Machine-learning estimates for possibly hypothetical materials (not first-principles results)

When a (110)-oriented In4S3Sb surface (I4/mmm) is calculated with ML-RPBE, the DFT-RPBE CO adsorption energy is -0.01 eV.

We ran an ML model of the study of adsorption in HSE06+D4 (starting from r²SCAN+rVV10's structures) on a (001)-oriented Au9Cu6LaNaSn9 surface (C2/m) and found that its energy of adsorption of CO from the D4-corrected HSE06 hybrid functional is -0.56 eV.

We ran ML-r2SCAN on a (201)-oriented CoNiSe4 surface (P2/m) and found that its adsorption energy of H2O calculated with the r²SCAN functional is -0.36 eV.

When a (011)-oriented BaGePd2 surface (Cmcm) is calculated with ML-RPBE, the DFT-RPBE CO adsorption energy is -1.08 eV.

We ran ML-BEEF-vdW, on RPBE's structures on a (100)-oriented BN3Zr4 surface (Pm-3m) and found that its energy of adsorption Ead of hydrogen at the BEEF-vdW level is -0.28 eV.

We ran an ML model of the study of adsorption in HSE06 (starting from r²SCAN's structures) on a (113)-oriented Ag3LaY2 surface (P4/mmm) and found that its HSE06 adsorption energy of H is -0.85 eV.

When a (100)-oriented CaN4Ti3 surface (I4/mmm) is calculated with ML-RPBE, the E_ads(O) from RPBE is -0.49 eV.

When a (114)-oriented BaCa4Ge3 surface (P4/mmm) is calculated with ML-r2SCAN, the nitrogen adsorption energy calculated with the r²SCAN functional is -0.62 eV.

When a (110)-oriented Cu2O11Ti5 surface (P-1) is calculated with ML-RPBE, the E_ads(C) from RPBE is 4.13 eV.

We ran an ML model of the study of adsorption in HSE06+D4 (starting from r²SCAN's structures) on a (31-1)-oriented Nb2Si3Zr2 surface (C2/m) and found that its energy of adsorption of CO from the D4-corrected HSE06 hybrid functional is -2.61 eV.

We ran ML-RPBE on a (11-21)-oriented Bi4Se5 surface (P321) and found that its E_ads(S) from RPBE is 0.03 eV.

When a (11-20)-oriented PtSiZn2 surface (P6_3/mmc) is calculated with an ML model of the study of adsorption in HSE06+D4 (starting from r²SCAN's structures), the energy of adsorption of CO from the D4-corrected HSE06 hybrid functional is -0.93 eV.

We ran ML-RPBE on a (110)-oriented CoGeMn2 surface (Pmmm) and found that its E_ads(O) from RPBE is -0.50 eV.

We ran ML-RPBE on a (001)-oriented Cu4In8La surface (I4/mmm) and found that its E_ads(H) from RPBE is 0.12 eV.

When a (312)-oriented GaIrRh6 surface (P4/mmm) is calculated with ML-RPBE, the E_ads(N) from RPBE is -0.26 eV.

When the (100) surface of Ti4Pd2In5 (P2/m) is calculated with ML-RPBE, the E_ads(S) from RPBE is -1.99 eV.